Estimates, from a fitted model

# ML-estimated E_g [electron volts]; ML-estimated heat of formation [eV/atom]
GeS0.3Se0.7: 1.30 -0.30
ReTeSe: 0.80 -0.33
LaKSiSe4: 2.94 -1.5
Na2ZnGe2Se5.98S0.02: 2.38 -0.71
Ta6KI11: 1.46 -0.61
NbAg3S4: 2.44 -0.52
AgBi2Se3Br [P21/m]: 0.73 -0.39
MnRu0.94Os0.06O4: 0.45 -1.5